CoNi4B (Cmm2)
functional: ML-r2SCAN
shear modulus G: 83 GPa

Ta4CN3H3 (P-6m2)
functional: ML-r2SCAN
shear modulus G: 136 GPa

V3MnFe2C (Fd-3m)
functional: ML-r2SCAN
shear modulus G: 120 GPa

Mg2Al2O5 (P-1)
functional: ML-r²SCAN+rVV10
shear modulus G: 109 GPa

Ca7ZrZn2N4O5 (I-4)
functional: ML-PBEsol
shear modulus G: 53 GPa

Pd2TiCu4Ga (P4/mmm)
functional: ML-r2SCAN
shear modulus G: 44.0 GPa

Ba7CaTa32O88 (P312)
functional: ML-r2SCAN
shear modulus G: 49 GPa

CaTiIr2O7 (C2/m)
functional: ML-r2SCAN
shear modulus G: 69 GPa

Ti7B10N2 (P2/m)
functional: ML-r2SCAN
shear modulus G: 247 GPa

PaAc2InO (P4/mmm)
functional: ML-r2SCAN
shear modulus G: 35.6 GPa

RbCd(NO2)3 (R3)
functional: ML-r²SCAN+rVV10
shear modulus G: 15.5 GPa

Pd2GeCu3 (Pn-3m)
functional: ML-r²SCAN+rVV10
shear modulus G: 38.6 GPa

Mg2Rh3Zn3 (Pmmm)
functional: ML-r2SCAN
shear modulus G: 66 GPa

LiC6O2N2H5S (P21/c)
functional: ML-r²SCAN+D4
shear modulus G: 7.0 GPa

BiAlSb2O6 (R3)
functional: ML-r²SCAN+U
shear modulus G: 21.2 GPa

Hf2Pt4AgSn (R-3m)
functional: ML-r2SCAN
shear modulus G: 29.9 GPa